Predictions of a model fitted to DFT for known or invented materials (not first-principles results)

Within ML-r²SCAN with HSE06's shift, amorphous C54Hf29Si17 oxide (remark: a learned potential made the glass; this method failed a lab check) is found to have a predicted optical band gap (Tauc) of 5.9 eV.